# Properties predicted by machine learning for possibly hypothetical materials (not first-principles results)

[ML-r²SCAN] crystalline WAlC₂ on an a-SiO₂ substrate (remark: a learned potential made the glass): unrelaxed work of separation = 1.0 J/m2
[ML-r²SCAN] largely disordered LaZr on an a-ZrO₂ substrate (remark: a learned potential made the glass): unrelaxed work of separation = 4.2 J/m2
[ML-r²SCAN] crystalline Zr₃HfN₄ on an a-Al₂O₃ substrate (remark: a learned potential made the glass): unrelaxed work of separation = 1.3 J/m2
[ML-r²SCAN] crystalline Ti₃Ir on an a-Al₂O₃ substrate, with 4.5 O/nm² at the interface (remark: a learned potential made the glass): unrelaxed work of separation = 3.2 J/m2